Machine-learning estimates, not calculations

ML-predicted HSE06 gives the 1NN complex of one Hf atom in place of a host O atom with Zr at a site normally held by Hf in monoclinic HfO2 (remark: shallow levels aren't counted) a +4/+2 level, VBM-referenced of 3.15 eV. estimated r2SCAN gives Bi(i) carrying total charge +1 in HfSiO4 (zircon-type) a migration barrier of 0.54 eV. estimated HSE06 gives the 1NN complex of the Zr_Al substitutional defect with the S-on-O substitution in α-Al2O3 a binding energy (Fermi level at mid-gap) of 0.14 eV. ML-estimated HSE06 predicts that one Ca atom in place of a host Ga atom next to Mn at an interstitial site in hexagonal GaN has a binding energy of the complex formed via Ca_Ga(-1) + Mn_i(+1) → Ca_Ga–Mn_i(0) of 0.93 eV.